{"formula": "hexagonal Hf₄ZnSiC₂", "sg": "P6̄m2, hexagonal", "xc": "ML-r2SCAN", "Drude plasma frequency [eV]": 3.99}
{"formula": "tetragonal Cu₃Ni₃Sn₂Au", "sg": "P4/nmm, tetragonal", "xc": "ML-r2SCAN", "Drude plasma frequency [eV]": 5.60}
{"formula": "orthorhombic YPtSb₃", "sg": "Cmmm, orthorhombic", "xc": "ML-r2SCAN", "Drude plasma frequency [eV]": 3.67}
{"formula": "cubic Ca₂LaAlTeAu₂", "sg": "I4̄3m, cubic", "xc": "ML-r2SCAN", "Drude plasma frequency [eV]": 2.26}
{"formula": "La3Ge4Sn4", "sg": "Immm", "xc": "ML-r2SCAN", "Drude plasma frequency [eV]": 3.98}
{"formula": "trigonal Sc₆Rh₂Ir", "sg": "P3̄m1, trigonal", "xc": "ML-r2SCAN", "Drude plasma frequency [eV]": 2.80}
{"formula": "tetragonal Ba₅La₃Al₄In₃NiPt₆", "sg": "P4/mmm, tetragonal", "xc": "ML-r2SCAN", "Drude plasma frequency [eV]": 2.64}
{"formula": "triclinic Ta₂ZnNi₇RuW₂", "sg": "P1̄, triclinic", "xc": "ML-r2SCAN", "Drude plasma frequency [eV]": 2.86}
{"formula": "tetragonal CuHf₄In₅", "sg": "P4/mmm, tetragonal", "xc": "ML-r2SCAN", "Drude plasma frequency [eV]": 4.53}
{"formula": "Sr2Rh4SnBi3", "sg": "P-4m2", "xc": "ML-r2SCAN", "Drude plasma frequency [eV]": 3.62}
{"formula": "NbZn2Ga", "sg": "P4/mmm", "xc": "ML-r2SCAN", "Drude plasma frequency [eV]": 5.03}
{"formula": "hexagonal Zn₂GaFe₃Ni₆", "sg": "P6̄, hexagonal", "xc": "ML-r2SCAN", "r2SCAN plasma frequency [eV]": 5.19}
{"formula": "monoclinic MgPt₂Zn₂", "sg": "C2/m, monoclinic", "xc": "ML-r2SCAN", "Drude plasma frequency [eV]": 6.27}
{"formula": "monoclinic HfNi₂Ir₄Ru", "sg": "C2/m, monoclinic", "xc": "ML-r2SCAN", "Drude plasma frequency [eV]": 3.94}
{"formula": "tetragonal ScMn₄Pt₅", "sg": "P4/mmm, tetragonal", "xc": "ML-r2SCAN", "Drude plasma frequency [eV]": 3.14}
{"formula": "tetragonal Y₈PdGe₃Se₄", "sg": "P4/nmm, tetragonal", "xc": "ML-r2SCAN+rVV10", "Drude plasma frequency [eV]": 2.38}